Estimated by a model fitted to DFT

formula & space group & system & functional & remark & result \\
\hline
ferroelectric orthorhombic HfO2 & - & complex of Re substituting for Hf and a Cr_i interstitial & ML-HSE06 & - & binding energy (attraction positive) for Re_Hf(-3) + Cr_i(-1) → Re_Hf–Cr_i(-4) 1.03 eV \\
wurtzite GaN & - & extra F atom between lattice sites directly beside interstitial Ni & estimated HSE06 & shallow levels aren't counted & ε(+1/0) − E_V 1.3 eV \\
4H-SiC & P63mc & interstitial O with Cd at a site normally held by Si as its nearest neighbour & ML-HSE06 & - & fixed-charge binding energy for Cd_Si(0) + O_i(+1) → Cd_Si–O_i(+1) 1.11 eV \\